Machine-learning estimates, not calculations

According to estimated HSE06, a complex of interstitial Li and a Li interstitial in molybdenite (MoS2) (P63/mmc) has a binding energy for all-neutral constituents of -0.37 eV. At the estimated HSE06 level, a nearest-neighbor pair of a Na atom at an interstitial site and O on the Ge site in zinc-blende SiGe (F-43m) (an ordered alloy) shows a charge-neutral pair binding energy of 1.29 eV. At the ML-r2SCAN level, migration of interstitial tungsten in SnO2 (P42/mnm) (rutile, charge +2) shows an activation energy for migration of 1.5 eV. According to estimated HSE06, the nearest-neighbour pair of the B-on-N substitution and P at a site normally held by N in bulk hexagonal BN has a Fermi-level-dependent binding energy at the valence band's top of 1.57 eV. At the surrogate HSE06 level, the C vacancy and a single Sb atom replacing Si on neighbouring sites in 3C-SiC (F-43m) (remark: shallow levels aren't counted) shows a E(+1/0) − E_VBM of 1.91 eV. At the ML-DFT-HSE06 level, interstitial iron complexed with interstitial vanadium in GaP shows a binding energy of the complex (Fe_i^0 + vanadium_i^+ ⇌ (Fe_i-vanadium_i)^+, positive = bound) of 0.53 eV. At the estimated HSE06 level, the N_O-Y_Zn pair in crystalline InGaZnO4, with Ga and Zn ordered in rows (remark: shallow levels aren't counted) shows a +6/+5 thermodynamic level below the CBM of 2.84 eV. According to estimated HSE06, the La-on-Si substitution immediately neighbouring Ba on the Si sublattice in beta-Si3N4 has a binding energy (positive if they attract) (between neutral defects) of 1.46 eV. According to estimated r2SCAN, Ta interstitial, q = +2 in Al2O3 (θ-phase) has a hopping barrier for long-range diffusion of 1.31 eV. According to surrogate HSE06, a complex of Ge substituting for Zr and W replacing a Zr atom in monoclinic ZrO2 has a binding energy evaluated at the host's own trapped hole's level of 0.06 eV. According to ML-HSE06, Y_Si–V_Si pair in charge state -2 in Si (Fd-3m) (diamond-cubic) has a migration barrier of 2.22 eV. At the ML-estimated HSE06 level, Ge on Zr's site next to interstitial Be in HfZrO4 (Pc) (an ordered alloy) (remark: shallow levels aren't counted) shows a thermodynamic charge transition level (0/-1) from the valence band of 5.21 eV. According to ML-estimated HSE06, N on O's site next to Na on Ga's site in monoclinic Ga2O3 has a binding energy of the pair in charge state -3 of -1.5 eV. At the ML-r2SCAN level, Co migration by the interstitial mechanism in CdTe (F-43m) (zinc-blende, charge +2) shows a long-range migration barrier of 0.43 eV. At the ML-estimated HSE06 level, the nearest-neighbour pair of the Be interstitial and a single S atom replacing As in zinc-blende GaAs shows a neutral-state association energy of 0.38 eV. According to surrogate HSE06, a single Mn interstitial in the first coordination shell of substitutional F on the C site in C (Fd-3m) has a charge-neutral pair binding energy of 6.89 eV. According to ML-predicted r2SCAN, Lu migration by the vacancy mechanism in AlAs (F-43m) (zinc-blende, on Al's site, paired with a vacancy of Al, charge -3) has an energy barrier for diffusion (excluding formation) of 2.14 eV. According to ML-r2SCAN, the Ga_Ge-V_Ge pair with charge -5 in GeO2 (rutile) has a migration barrier of 2.53 eV. At the surrogate HSE06 level, migration of interstitial Mn in Y2O3 (Ia-3) (bixbyite, charge 0) shows a migration barrier of 0.76 eV. At the estimated HSE06 level, I on N's site next to Sc on Ga's site in wurtzite GaN (P63mc) shows a pair binding energy for a Fermi level at the valence band's top of 0.24 eV. According to ML-estimated HSE06, Zn occupying one Ge site in the first coordination shell of a single Zn atom replacing Ge in diamond-cubic Ge (Fd-3m) has a charge-neutral pair binding energy of -0.11 eV. According to ML-predicted HSE06, a complex of substitutional As on the In sublattice and Mg substituting for In in zinc-blende InP (F-43m) (remark: shallow levels aren't counted) has a 0/-1 charge-state transition energy above the VBM of 1.15 eV. At the ML-estimated r2SCAN level, interstitial Cr atoms in charge state +1 in HfO2 (monoclinic) shows a migration barrier of 2.84 eV. According to ML-predicted HSE06, Ga occupying one O site in the first coordination shell of an empty O lattice site in bixbyite In2O3 (Ia-3) (remark: shallow levels aren't counted) has an energy of the +7/+5 transition above the valence band top of 0.75 eV.